These calculated values have been blurred a little, so none is exact.

When GaAs0.375Sb0.625/In0.4375Al0.5625As on InP(110) is treated with approximate HSE06 with spin–orbit coupling, the conduction-band offset (In₀.₄₃₇₅Al₀.₅₆₂₅As minus GaAs₀.₃₇₅Sb₀.₆₂₅) is 0.26 eV.
The approximate PBE0 (+/0) CTL above the VBM for Zr substituting for Al adjacent to Cl substituting for O (Zr_{Al}–Cl_{O}) in sapphire (alumina) is 6.90 eV.
Q: What is the approximate r²SCAN segregation energy at the most favorable site for a solid solution of lanthanum in tungsten at a temperature of 850 K? A: -3.48 eV.
This section concerns the interface of InAs₁₋ₓPₓ (x = 0.625) with AlP₁₋ₓSbₓ (x = 0.5625), (001) orientation, at the in-plane lattice constant of InP, whose conduction-band offset (AlP₀.₄₃₇₅Sb₀.₅₆₂₅ minus InAs₀.₃₇₅P₀.₆₂₅) in approximate HSE06 with spin–orbit coupling is about 0.72 eV.
For In on Hf's site next to a vacancy of O in monoclinic HfO2 (P21/c), the E_rel (lowest found at r = 3.57 Å, q = +1, zero at the nearest pair) expected from approximate r²SCAN is 0.39 eV.
Property: energy for Si-site substitution in the third atomic layer of Si with respect to the main interfacial site; system: arsenic substituted for germanium or silicon at the interface of Si₀.₇₅Ge₀.₂₅ grown on Si(001) (at a coverage of 1.69 × 10¹⁴ atoms cm⁻²) (remark: the alloy is an ordered stand-in); approximate r²SCAN value: about -0.02 eV.
We report the approximate r²SCAN (Ansatz, unrelaxed) change in electron Schottky barrier height for Al_Si at the a-Ni₀.₅₀Si₀.₅₀/Si contact (plane 2, site 3, 4 Si neighbours, sample 4) as about 0.25 eV.
The value we adopt for the approximate r²SCAN+rVV10 with HSE06 band edges conduction-band offset (BiOCl minus InSe) of a bismuth oxychloride/indium monoselenide heterobilayer is -0.3 eV.
The entry for Al- or Ga-site Zn at the AlAs-on-GaAs(001) interface (at a coverage of 1.56 × 10¹⁴ atoms cm⁻²) records the approximate HSE06 interface segregation energy with respect to a bulk-like site in GaAs as about 0.1 eV.
System: In0.5Ga0.5As0.625Sb0.375/AlAs0.1875Sb0.8125 on AlAs0.1875Sb0.8125(001); functional: approximate HSE06 with spin–orbit coupling; valence-band offset (In₀.₅Ga₀.₅As₀.₆₂₅Sb₀.₃₇₅ minus AlAs₀.₁₈₇₅Sb₀.₈₁₂₅): 0.1 eV.
At the approximate HSE06 level, the binding energy (neutral pair from neutral constituents, positive = bound) for a substitutional P atom adjacent to a substitutional P atom (P_{Ge}–P_{Ge}) in germanium is about 0.24 eV.
With exchange and correlation described by approximate r²SCAN, the band offset shift (Si₀.₅Ge₀.₅ − Si) for an interstitial O atom at the Si₀.₅Ge₀.₅-on-Si(110) interface (at a coverage of 0.6 × 10¹⁴ atoms cm⁻²) (remark: the alloy is an ordered stand-in) is about -0.01 eV.
In the case of the Si₀.₅Ge₀.₅/amorphous Ti₀.₆₂(Si,Ge)0.38 interface (sample 3) with P in place of Si at site 1 of layer 5 (neighboring atoms: 1 Ge and 3 Si), the change in electron Schottky barrier height from approximate HSE06 with spin–orbit coupling is -0.90 eV.
